crystal & space group & system & method & remark & result \\
\hline
cubic TiPtSn(110)/hexagonal WSe2(0001) & - & - & ML-r²SCAN+rVV10 with HSE06 band edges & - & valence offset (film less substrate) 0.50 eV \\
bilayer Ca2CuO2Br2 & - & - & ML-r²SCAN+rVV10 & this method failed a lab check & work of separation 0.274 J/m² \\
melt-quenched amorphous Ge44Si17Se32S7 (at.%) & - & - & ML-r²SCAN+D3 & a learned potential made the glass & formation energy -0.10 eV/atom \\
film of Al0.5Ta0.5O1.45N0.36 on Si & - & - & ML-r²SCAN with hybrid band edges & a learned potential made the glass; this method failed a lab check & electron barrier 0.55 eV \\
Hf2OsRh & Fm-3m & (211) surface & ML-r2SCAN & - & work function 3.79 eV \\
P213 ZrOS(100) on Fm-3m PbSe(100) & - & - & ML-r²SCAN+rVV10 with HSE06 band edges & - & valence offset (film less substrate) -1.71 eV \\
ML BiOI contacted by Ti2CCl2 & - & - & ML-r²SCAN+rVV10 & - & unrelaxed work of separation 0.23 J/m² \\
melt-quenched amorphous Si0.7Y0.3O0.964N0.591 & - & - & ML-r2SCAN & a learned potential made the glass & formation energy -2.41 eV/atom \\
scheelite-structured PbWO4(001) covered by Ag(001) & - & - & ML-r²SCAN+rVV10 with HSE06 band edges & - & electron barrier 1.09 eV \\
Ag2SrZrSe4 & I-4 & (100) surface & ML-r2SCAN & - & surface energy 0.31 J/m² \\
amorphous Si58Ta37Sc5 oxide & - & - & ML-r2SCAN & a learned potential made the glass & formation energy -2.96 eV/atom \\
a-SiO2-BaO-ZrO2 (28 mol% BaO and 9 mol% ZrO2, balance SiO2) & - & - & ML-r²SCAN+rVV10 & a learned potential made the glass & density 3.64 g/cm³ \\
film of Ga0.5Si0.5O1.07N0.46 on Si & - & - & ML-r²SCAN with hybrid band edges & a learned potential made the glass; this method failed a lab check & electron barrier 0.73 eV \\
Ta4Ti7N12 & C2/m & - & ML-r2SCAN & - & formation energy -1.64 eV per atom \\
ZnSe/Al0.5Ga0.5As0.75Sb0.25 on GaP(001) & - & - & ML-HSE06 with spin–orbit coupling & this method failed a lab check & electron barrier from the first layer into the second -0.14 eV \\
Re6Cu3NaTe3S8 & R-3c & (12-32) surface plane & ML-r2SCAN & - & surface energy 0.46 J/m² \\
InSeO4F & P21 & - & ML-r2SCAN & without LO-TO splitting & highest zone-center phonon frequency 957 cm⁻¹ \\
Zr-ended orthorhombic perovskite-structured CaZrO3(010) covered by Ag(111) & - & - & ML-r²SCAN+rVV10 with HSE06 band edges & - & electron barrier 2.34 eV \\
La3Si3Ge3N11 & R3 & - & ML-r²SCANh & - & electronic permittivity 5.17 \\
TiNi in contact with Si(110), with interfacial O & - & - & ML-r²SCAN with HSE06 band edges & this method failed a lab check & electron barrier 0.38 eV \\
ZrO2/Au3Mg interface & - & - & ML-r2SCAN & a learned potential made the glass & unrelaxed work of separation 1.50 J/m² \\
Y0.5La0.5AlO3/KNb0.75Ta0.25O3 heterostructure, coherently strained to (001)-oriented PbHf0.75Sn0.25O3 & - & - & an ML model of a dielectric-dependent hybrid with spin–orbit coupling & this method failed a lab check & electron barrier from the first layer into the second -3.05 eV \\
BiMg3As2P & C2/m & (10-1) surface plane & ML-r²SCAN+rVV10 & - & surface energy 0.55 J/m² \\
MnAlSnRu & I4mm & - & ML-PBEsol & - & resistivity at 300 K 45.1 μΩ cm \\
film of Sc0.8Si0.2O1.6 on ML MoS2 & - & - & ML-r²SCAN with hybrid band edges & a learned potential made the glass; this method failed a lab check & electron barrier 2.76 eV \\
In2NbTi3 & Cmmm & (111) surface plane & ML-r2SCAN & - & work function 3.97 eV \\
In3PtSc4 & P4/mmm & - & ML-r2SCAN & - & bulk modulus 83 GPa \\
Zr-ended aluminium diboride-structured ZrB2(0001) covered by Pb(111) & - & - & ML-r²SCAN+rVV10 & this method failed a lab check & work of separation 2.66 J/m² \\
K10Te4S & I4/m & - & ML-r²SCAN+rVV10 & - & mean electron effective mass 0.34 electron masses \\
cubic NaCl(100)/cubic CdF2(111) & - & - & ML-r²SCAN+rVV10 & this method failed a lab check & work of separation 0.44 J/m² \\
La6TaSbP3WS6 & Cmmm & - & ML-r²SCAN+rVV10 & without LO-TO splitting & highest zone-center phonon frequency 384 cm⁻¹ \\
CdTbCsSe3 & Cmcm & - & ML-r²SCAN+rVV10 & - & mean electron effective mass 0.53 electron masses \\